Rough figures, taken from calculations and perturbed at random

crystal, symmetry, system, functional, remark, result
4H-silicon carbide, -, B–C defect pair (B_C–Cᵢ), approximate HSE06, B_C–C_i(+2) has rearranged away from the named sites, association energy (energy released on pairing) for B_C[0] + Cᵢ[2+] ⇌ (B_C-Cᵢ)[2+] 4.34 eV
gallium arsenide, -, "H interstitial migration, charge state -1", approximate r²SCAN, -, three-dimensional migration energy 1.01 eV
aluminum nitride, -, Li–O defect pair (LiAl–ON), approximate HSE06, -, association energy (energy released on pairing) for neutral pair from neutral constituents 5.3 eV
α-quartz SiO2, P3221, Ge on Si's site next to interstitial O, approximate HSE06, -, association energy (energy released on pairing) for Ge_Si[0] + Oᵢ[+] ⇌ (Ge_Si-Oᵢ)[+] 0.48 eV
zinc oxide, -, N–S defect pair (NO–SO), approximate HSE06, N_O–S_O can rearrange into a lower defect, (2+/+) thermodynamic transition level above the valence band edge 0.41 eV
ordered Hf₀.₅Zr₀.₅O₂, "Pc, no. 7", "vacancy–vacancy defect pair (VO–VZr), modeled as an ordered alloy", approximate HSE06, v_O–v_Zr(-6) may not be converged, (4−/6−) thermodynamic transition level above the valence band edge 5.12 eV
aluminum arsenide, -, Si–vacancy defect pair (SiAl–VAl), approximate HSE06, Si_Al–v_Al can rearrange into a lower defect, (−/2−) thermodynamic transition level above the valence band edge 1.28 eV
bixbyite scandium oxide, "Ia3̄, no. 206", "Pt interstitial migration, charge state 0", approximate HSE06, -, three-dimensional migration energy 0.96 eV